# Properties predicted by machine learning for materials that may not exist (not first-principles results)

AuFe3 (Pm-3n); ML-r2SCAN; formation energy per atom: 0.10 eV/atom